Neural-network predictions for possibly hypothetical materials

[ML-r2SCAN] Sn3YBa [No. 64]: rigidity modulus = 24 GPa
[ML-r2SCAN+rVV10 with HSE06 band edges] Ga (010) coating on NaTaO3 (120) (orthorhombic perovskite structure): electron barrier height = 0.0 eV
[ML-HSE06] YSiHBrF3 [Cmcm]: high-frequency relative permittivity = 3.0
[ML-r2SCAN+rVV10 with HSE06 band edges] MgF2 (110) [P4_2/mnm] deposited on AlAs (110) [F-43m]: valence-band edge of MgF2 above that of AlAs = -6.4 eV
[ML-HSE06] IrTi12Hf3Ba16O48 [No. 160]: estimated electronic band gap = 1.9 eV
[ML-r2SCAN+rVV10 with HSE06 band edges] Ir (001) coating on Ta2O5 (100) (B-type pentoxide structure): electron barrier height = 1.5 eV
[ML-HSE06 + SOC] In0.625Al0.375As0.875Sb0.125/Zn0.125Mg0.875S0.75Te0.25 heterojunction, strained to InP (001) (remark: this method failed a lab check): valence-band edge of In0.625Al0.375As0.875Sb0.125 above that of Zn0.125Mg0.875S0.75Te0.25 = 1.3 eV
[ML-r2SCAN] stack with a mixed oxide of germanium (75%) and europium (25%) between amorphous SiO2 and amorphous HfO2 (remark: a learned potential made the glass; this method failed a lab check; the HfO2 is largely crystalline): shift in threshold voltage = -0.18 V